According to ML-r²SCAN, TaReI6 (space group R3) has a Js of 0.007 T.